Output of a DFT surrogate for known or invented materials (not simulated directly)

crystal	space group	method	hole mass [m_e]
S3SiSr	C2/c	ML-r2SCAN+rVV10	1.87
BaO6SrWY	P-1	ML-r2SCAN+U	4.8
Br4Cs2InRb	P2/m	ML-r2SCAN+rVV10	4.1
AgGaSe4Si	I-4	ML-r2SCAN+rVV10	1.24
Ni2FeAsO6	R3	ML-r2SCAN+U	6.2
At3CaCs	P4/mbm	ML-r2SCAN+rVV10	1.20
C9H19B10N	P-1	ML-r2SCAN+rVV10	14.1
HfLi2O3	Immm	ML-r2SCAN	1.40